Machine-learning estimates, not calculations

4H-SiC [P6_3mc, No. 186], pair made of a missing Si atom and P on the C site / ML-estimated HSE06 / pairing energy (neutral pair from neutral constituents, positive if bound): 4.29 eV